| Crystal | Symmetry | Case | Functional | Remark | Result |
|---|---|---|---|---|---|
| Ba3Ta4S9Br13Cl | P21 | - | ML-r2SCAN+rVV10 | without LO-TO splitting | highest optical phonon frequency at Γ 592 cm^-1 |
| Zn3Mn/amorphous ZrO2 interface, with 4.5 O/nm² at the interface | - | - | ML-DFT (r2SCAN) | a learned potential made the glass | work of adhesion Wad for rigid separation 2.68 J m⁻² |
| Bi15SbO8F32 | #1 | - | ML-r2SCAN+rVV10 | - | hole mass 11.7 m_0 |
| YIr3Sn2 | #183 | - | ML-DFT (r2SCAN) | - | elastic shear modulus 81 GPa |
| Sc2ZnB6 | #30 | Zn_Sc + Sc_Zn antisite pair, charge: 0 | ML-DFT (r2SCAN) | - | antisite pair formation energy (nearby sites) 2.99 eV |
| Cs2SnO2 | #2 | (011) face | ML-r2SCAN+rVV10 | - | ionization potential 2.64 eV |
| GaAlSb2 | #160 | Si substituting for Al | ML-hybrid DFT (HSE06) | further charges may be stable | (+/0) donor level above the valence band 1.05 eV |
| La2Pt2O5 | #84 | O vacancy | ML-r2SCAN with HSE06 band edges | further charges may be stable | (+/0) donor level above the valence band 1.11 eV |